{"compound": "In1 K2 Na3 O4", "space_group": "No. 14", "method": "ML-r2SCAN meta-GGA", "electron density of states mass [m_e]": 0.4}
{"compound": "Fe4 Ge7 Hf1 Mg4 O24(010) surface", "space_group": "No. 15", "system": "from the bulk band edges", "method": "ML-HSE06 hybrid DFT", "electron affinity [eV]": 3.1}
{"compound": "MgNiAl4O8", "space_group": "R3m", "method": "ML-r2SCAN+U", "distance to the next conduction band of its spin [eV]": 0.0}
{"compound": "As3 Cu8 Mg24 Si1", "space_group": "No. 42", "method": "ML-r2SCAN meta-GGA", "spin polarisation of current [%]": 11}